Estimates for ideal, clean interfaces

P6/mmm HfB2(11-20) on I4/mcm CoSn2(101)
functional: ML-r2SCAN+rVV10
work of separation: 2.23 J/m²

cubic ThN(110) deposited on orthorhombic Ni2Si(001)
functional: ML-r2SCAN+rVV10
work of separation: 3.9 J/m²

Co(0001)/Re-terminated ReB2(0001) interface
functional: ML-r2SCAN+rVV10
remark: this method has passed no lab check, and failed one on pairs that react
work of separation: 5.21 J/m²

cubic TiN(100) deposited on hexagonal NbB2(10-11)
functional: ML-r2SCAN+rVV10
work of separation: 1.79 J/m²

Pt(111)/TiAl-terminated Ti3AlN(111) interface
functional: ML-r2SCAN+rVV10
remark: this method has passed no lab check, and failed one on pairs that react
work of separation: 5.85 J/m²

cubic Ir(110) deposited on body-centered cubic Ta(100)
functional: ML-r2SCAN+rVV10
work of separation: 6.5 J/m²

orthorhombic RuAs2(101) deposited on 3R-CuCrO2(1-102)
functional: ML-r2SCAN+rVV10
work of separation: 1.31 J/m²

CsCl-type HoRh(111) deposited on cubic RbAu(110)
functional: ML-r2SCAN+rVV10
remark: this method failed a lab check: work of separation
work of separation: 1.4 J/m²

monoclinic TiS3(001) deposited on rhombohedral Al2O3(11-23)
functional: ML-r2SCAN+rVV10
work of separation: 0.53 J/m²

Fd-3m TiW(110) [bcc (110)] on I-42m Cu2CdGeTe4(001)
functional: ML-r2SCAN+rVV10
remark: this method failed a lab check: work of separation
work of separation: 2.66 J/m²

cubic BaMoO3(100) deposited on antifluorite Rh2P(100)
functional: ML-r2SCAN+rVV10
work of separation: 3.68 J/m²

orthorhombic BiInO3(100) deposited on B3 BeTe(100)
functional: ML-r2SCAN+rVV10
work of separation: 1.65 J/m²

cubic Ag2MoO4(110) deposited on orthorhombic Ca3SiO(100)
functional: ML-r2SCAN+rVV10
work of separation: 2.25 J/m²

R-3m Y2C(10-14) on Pnma Ni2Si(100)
functional: ML-r2SCAN+rVV10
work of separation: 3.51 J/m²

tetragonal LaCuOS(001) deposited on trigonal Sm2O2Se(01-11)
functional: ML-r2SCAN+rVV10
work of separation: 1.06 J/m²

tetragonal Zr5Te4(100) deposited on α-CaF2(110)
functional: ML-r2SCAN+rVV10
remark: this method failed a lab check: work of separation
work of separation: 0.56 J/m²